Read every value below as a machine-learned estimate of what the stated method would give, not as a calculation or measurement. Some random noise has been added.

What does estimated HSE06 give for the defect-defect binding energy of the V_Mo defect and Nb substituting for Mo in adjacent positions in the monolayer MoSe2 lattice (remark: all defects neutral)? about 0.5 eV.
What does estimated HSE06 give for the complex binding energy (sum of the two neutral formation energies minus that of the neutral pair) of a pair of adjacent defects in β-Si3N4 comprising substitutional Na on the Si site and Fe at a site normally held by Si? 2.01 eV.
The estimated HSE06 functional places the neutral binding energy (referenced to the two isolated neutral defects, positive if pairing is favoured) for Ti at an interstitial site and vanadium on the Ti sublattice on neighbouring sites in anatase TiO2 at about 0.83 eV.
With the estimated r2SCAN functional, the energy of segregation (dopant at the optimal interface site minus dopant in the semiconductor) for an extra F atom between lattice sites sitting between the GdSi (FeB type) film and the Si(110) surface (remark: an idealized interface) works out to -3.2 eV.
According to estimated HSE06, the pairwise binding energy for an interstitial Ti atom with the Se_O substitutional defect as its nearest neighbour in HfZrO4 (remark: all defects neutral) equals about -0.02 eV.
The estimated r2SCAN functional places the relaxed work of separation (cost per unit area of detaching the film, with the impurity on the more favourable face) for the Ga(010)-on-molybdenum disilicide-type WSi2(001) interface carrying a sheet density of 6.5e14 H atoms per cm² (remark: not checked against measurements) at about 1.66 J/m².
This section concerns the In(101)/ζ-Fe2N-type Mo2C(111) interface after the addition of 11.2 Al atoms per square nanometre (remark: not checked against measurements), whose relaxed separation work (lower of the values for leaving the impurity on the film or on the substrate) in estimated r2SCAN is 1.3 J/m2.
The table lists the estimated HSE06 pair binding energy for Nb on the Si sublattice adjacent to one Cl atom in place of a host Si atom in Si (Fd-3m) (remark: all defects neutral) as 2.4 eV.
In estimated r2SCAN, the interfacial dopant segregation energy associated with In occupying one Si site where CuTe (relaxed from COD 1526237) meets Si(110) (remark: an idealized interface) is about -1.7 eV.
Modelling interstitial W located at the SiGe(001)/RhSi boundary (remark: an idealized interface) with estimated r2SCAN, one finds that the segregation energy per dopant atom is -2.3 eV.
The estimated HSE06 prediction for the pair dissociation energy (energy needed to split the neutral pair into isolated neutral defects) of a single Cl interstitial captured by the Mg vacancy in rock-salt MgO is 4.33 eV.
In the case of the B_Si substitutional defect located at the Si(110)/Re boundary (remark: an idealized interface), the interfacial segregation energy from estimated r2SCAN is -0.9 eV.
The predicted binding energy (cost of moving the two defects far apart, all species neutral) for polar orthorhombic HfO2 containing P on the O sublattice and vanadium on the Hf sublattice as nearest neighbours, using estimated HSE06, is 4.57 eV.
The estimated r2SCAN number for the best-site segregation energy (interface minus semiconductor interior) of an extra Au atom between lattice sites in the interfacial region of Ti2N/Si(001) (remark: an idealized interface) is -2.06 eV.
Going by estimated HSE06, the pairing energy (isolated neutral defects minus neutral pair, positive if bound) for the nearest-neighbour configuration of the N_i defect and a single S atom replacing C in 4H-SiC should be 1.89 eV.
Method: estimated r2SCAN; property: segregation energy (final minus initial energy as the dopant leaves the semiconductor interior for the best interface site); structure: Ga on a host lattice site sitting between the amorphous Dy0.6Hf0.4O1.7 film and the SiGe3(001) surface (remark: an idealized interface; a learned potential made the glass); value: -0.64 eV.
